Task: estimate the ML-HSE06 result for cubic Ga4GeO8 in #216.
Answer: formation energy per atom -1.8 eV per atom

Q: What does ML-r2SCAN+rVV10 give for triclinic In2Te4S in #2?
A: The formation energy per atom is -0.3 eV per atom.

Q: What does ML-r2SCAN give for rhombohedral Y-Zn-In-Pt compound YZn7In2Pt12 in #148?
A: The formation energy per atom is -0.6 eV per atom.

Q: What does ML-r2SCAN+rVV10 give for Ba3Au4Sb4 in Immm?
A: The formation energy per atom is -0.8 eV per atom.

Q: What does ML-r2SCAN+rVV10 give for monoclinic potassium cadmium chloride K2Cd3Cl8 in #6?
A: The formation energy per atom is -1.7 eV per atom.

Task: estimate the ML-r2SCAN result for trigonal gallium platinum zinc arsenide Ga3Pt2Zn2As4 in #164.
Answer: formation energy per atom -0.3 eV per atom

Q: What does ML-r2SCAN give for orthorhombic Ti-Ru-Pt compound Ti4Ru3Pt in #47?
A: The formation energy per atom is -0.8 eV per atom.

Task: estimate the ML-r2SCAN result for trigonal Ga5SbAs4 in #150.
Answer: formation energy per atom -0.4 eV per atom